Estimated by a model fitted to DFT

* Ir(111) on top of Y₂Si₂O₇(111) (thortveitite structure): surrogate r2SCAN+rVV10 (remark: this method failed a lab check: a work of adhesion's change between two substrates) work of separation 0.93 J/m2
* ε-GaSe(0001) with a Nb₃S₄(112̄0) overlayer: surrogate r2SCAN+rVV10 (remark: this method failed a lab check: work of separation) work of separation 0.24 J/m2
* I41/amd WB(112) on P-6m2 TaN(10-10): surrogate r2SCAN+rVV10 work of separation 2.19 J/m2
* hexagonal BN(0001) with a Tb(101̄0) overlayer: surrogate r2SCAN+rVV10 (remark: this method failed a lab check: work of separation) work of separation 0.61 J/m2
* Fm-3m Ca(100) on P63/mmc Pt2Si3(0001): surrogate r2SCAN+rVV10 work of separation 2.31 J/m2
* Na₂O(111) with a TiSe₂(0001) overlayer: surrogate r2SCAN+rVV10 (remark: this method failed a lab check: work of separation) work of separation 0.42 J/m2
* hexagonal ZnS(0001)A [4H polytype] with a Ti(0001) overlayer: surrogate r2SCAN+rVV10 (remark: this method failed a lab check: work of separation) work of separation 2.53 J/m2
* Rb₂PtCl₆(111) with a Mo₃Ga(111) overlayer: surrogate r2SCAN+rVV10 (remark: this method failed a lab check: work of separation) work of separation 1.7 J/m2
* TiO₂(112) (I4₁/amd) with a Pd(100) overlayer: surrogate r2SCAN+rVV10 (remark: this method failed a lab check: work of separation) work of separation 1.04 J/m2
* HfGe₂(001) with an In(001) overlayer: surrogate r2SCAN+rVV10 work of separation 1.39 J/m2
* Ir₂Si(100) with a Cr(110) overlayer: surrogate r2SCAN+rVV10 work of separation 4.71 J/m2
* Ag(110) with a Cu(111) overlayer: surrogate r2SCAN+rVV10 work of separation 2.4 J/m2
* NiSi(001) with a LaPb₃(110) overlayer: surrogate r2SCAN+rVV10 work of separation 2.19 J/m2
* Im-3m Na(110) on Pnma Sr3SiO(010): surrogate r2SCAN+rVV10 (remark: this method failed a lab check: work of separation) work of separation 0.61 J/m2
* CeO₂(111) with a TlF₃(101) overlayer: surrogate r2SCAN+rVV10 work of separation 1.54 J/m2
* Ca₂Si(011) with a Nb₃Pt(100) overlayer: surrogate r2SCAN+rVV10 (remark: this method failed a lab check: work of separation) work of separation 2.3 J/m2
* AgInSe₂(101) with a PbTe(110) overlayer: surrogate r2SCAN+rVV10 work of separation 0.54 J/m2
* Cmce Ba2PdF6(100) on Fm-3m NaBr(100): surrogate r2SCAN+rVV10 work of separation 0.64 J/m2
* Ga₂Se₃(010) with a Sr₂PdO₃(101) overlayer: surrogate r2SCAN+rVV10 work of separation 1.13 J/m2
* Fd-3m YPt2(111) on Fm-3m K2Se(111): surrogate r2SCAN+rVV10 (remark: this method failed a lab check: work of separation) work of separation 1.11 J/m2
* Mg₄Ta₂O₉(0001) with a Ta₅N₆(0001) overlayer: surrogate r2SCAN+rVV10 (remark: this method failed a lab check: work of separation) work of separation 3.83 J/m2
* MgAu(110) with a Pt₃Ge(211) overlayer: surrogate r2SCAN+rVV10 work of separation 2.71 J/m2
* RuTe₂(111) with a Zr₂InN(0001) overlayer: surrogate r2SCAN+rVV10 (remark: this method failed a lab check: work of separation) work of separation 3.43 J/m2
* CuAu(101) on NiSi2(111) (fluorite structure): surrogate r2SCAN+rVV10 (remark: this method has passed no lab check, and failed one on pairs that react) work of separation 2.58 J/m2
* TbN(100) with a body-centered cubic W(110) overlayer: surrogate r2SCAN+rVV10 (remark: this method failed a lab check: work of separation) work of separation 2.55 J/m2
* MgCN₂(011̄2) with a SnS₂(0001) overlayer: surrogate r2SCAN+rVV10 work of separation 0.34 J/m2
* LaRh(010) with a HfRu(100) overlayer: surrogate r2SCAN+rVV10 work of separation 2.93 J/m2
* Zr(0001) on VB(101) (CrB structure): surrogate r2SCAN+rVV10 (remark: this method has passed no lab check, and failed one on pairs that react) work of separation 4.25 J/m2
* Fm-3m ThN(100) on Pm-3n W(110): surrogate r2SCAN+rVV10 work of separation 3.26 J/m2
* Im-3m Mo(100) on Fd-3m LaNi2(110): surrogate r2SCAN+rVV10 work of separation 3.67 J/m2
* NiSb(0001) with a FePd(001) overlayer: surrogate r2SCAN+rVV10 work of separation 3.92 J/m2
* ScPt(110) with a ZrTe₃(101̄) overlayer: surrogate r2SCAN+rVV10 work of separation 1.71 J/m2